Machine-learning estimates for known or invented materials (not simulated directly)

NbH2 on O-terminated diamond(001) | ML-r²SCAN with HSE06 band edges (remark: this method failed a lab check) | p-type SBH 2.09 eV
TiC on O-terminated diamond(001) | ML-r²SCAN with HSE06 band edges (remark: this method failed a lab check) | p-type SBH 1.97 eV
YRh on AlN(000-1) | ML-r²SCAN with HSE06 band edges (remark: this method failed a lab check) | p-type SBH 3.10 eV
Dy in contact with ZnO(0001̄) | ML-r²SCAN with HSE06 band edges (remark: this method failed a lab check; 4f levels left out) | p-type SBH 2.65 eV
RhBi on 6H-SiC(000-1) | ML-r²SCAN with HSE06 band edges (remark: this method failed a lab check) | p-type SBH 1.86 eV
Mg₂Y in contact with SiGe(110) | ML-r²SCAN with HSE06 band edges (remark: this method failed a lab check) | p-type SBH 0.45 eV
YRh₅ in contact with AlGaSb₂(110) | ML-r²SCAN with HSE06 band edges (remark: this method failed a lab check) | p-type SBH 0.37 eV
ScRu in contact with β-Ga₂O₃(100) | ML-r²SCAN with HSE06 band edges (remark: this method failed a lab check) | p-type SBH 4.13 eV
AuPb₂ in contact with AlSb(001) | ML-r²SCAN with HSE06 band edges (remark: this method failed a lab check) | p-type SBH 0.50 eV
Nb₃Au₂ in contact with ZnO(0001̄) | ML-r²SCAN with HSE06 band edges (remark: this method failed a lab check) | p-type SBH 2.33 eV
TaGe₂ in contact with CdSe(0001̄) | ML-r²SCAN with HSE06 band edges (remark: this method failed a lab check) | p-type SBH 1.27 eV
PdSb in contact with 4H-SiC(0001) | ML-r²SCAN with HSE06 band edges (remark: this method failed a lab check) | p-type SBH 1.72 eV
Zr₂Ag in contact with Si(001) | ML-r²SCAN with HSE06 band edges (remark: this method failed a lab check) | p-type SBH 0.89 eV
Ni₂In in contact with H-terminated diamond(110) | ML-r²SCAN with HSE06 band edges (remark: this method failed a lab check) | p-type SBH 0.44 eV
CaAu₅ in contact with GaN(0001̄) | ML-r²SCAN with HSE06 band edges (remark: this method failed a lab check) | p-type SBH 2.01 eV
LaIr₂ in contact with α-Ga₂O₃(0001) | ML-r²SCAN with HSE06 band edges (remark: this method failed a lab check) | p-type SBH 4.28 eV
Cu2Sb on O-terminated diamond(001) | ML-r²SCAN with HSE06 band edges (remark: this method failed a lab check) | p-type SBH 2.06 eV
RuSb in contact with SiGe(001) | ML-r²SCAN with HSE06 band edges (remark: this method failed a lab check) | p-type SBH 0.28 eV
MgPd in contact with Si(111), with S segregated at the interface | ML-r²SCAN with HSE06 band edges (remark: this method failed a lab check) | p-type SBH 0.59 eV
NbPd3 on GaP(110) | ML-r²SCAN with HSE06 band edges (remark: this method failed a lab check) | p-type SBH 1.01 eV
Fe₃Si in contact with AlGaN₂(0001) | ML-r²SCAN with HSE06 band edges (remark: this method failed a lab check) | p-type SBH 2.41 eV
Zr2Si on InAlAs2(001) | ML-r²SCAN with HSE06 band edges (remark: this method failed a lab check) | p-type SBH 0.90 eV
ZrBi on GaSb(110) | ML-r²SCAN with HSE06 band edges (remark: this method failed a lab check) | p-type SBH 0.24 eV
PtSn in contact with GaP(001) | ML-r²SCAN with HSE06 band edges (remark: this method failed a lab check) | p-type SBH 0.93 eV
MoRh3 on InP(001) | ML-r²SCAN with HSE06 band edges (remark: this method failed a lab check) | p-type SBH 0.91 eV
Y₃Ge₅ in contact with 6H-SiC(0001̄) | ML-r²SCAN with HSE06 band edges (remark: this method failed a lab check) | p-type SBH 0.95 eV
ScRh in contact with GaN(101̄0) | ML-r²SCAN with HSE06 band edges (remark: this method failed a lab check) | p-type SBH 2.40 eV
YPd₃ in contact with Si(111), with Cl segregated at the interface | ML-r²SCAN with HSE06 band edges (remark: this method failed a lab check) | p-type SBH 0.54 eV
GdSi₂ in contact with ZnO(0001̄) | ML-r²SCAN with HSE06 band edges (remark: this method failed a lab check; 4f levels left out) | p-type SBH 2.42 eV
HfW₂ in contact with InP(001) | ML-r²SCAN with HSE06 band edges (remark: this method failed a lab check) | p-type SBH 1.05 eV
YCu₅ in contact with ZnTe(001) | ML-r²SCAN with HSE06 band edges (remark: this method failed a lab check) | p-type SBH 1.08 eV
ScGa₂ in contact with CdZnTe₂(110) | ML-r²SCAN with HSE06 band edges (remark: this method failed a lab check) | p-type SBH 1.04 eV